Neural-network predictions (not calculations).

[ML-DFT-r2SCAN] Ca₄Tc₉C₇Se₃ (space group Cmmm): shear elastic modulus = 62 GPa
[ML-DFT-r2SCAN] V₁₆InSi₃₁ (space group C2): shear elastic modulus = 149 GPa
[ML-DFT-r2SCAN] MgCu₂Zn (space group P4/mmm): shear elastic modulus = 39.9 GPa
[ML-DFT-r2SCAN] Ti₂Fe₂Pt₂ZnF (space group P-4m2): shear elastic modulus = 52 GPa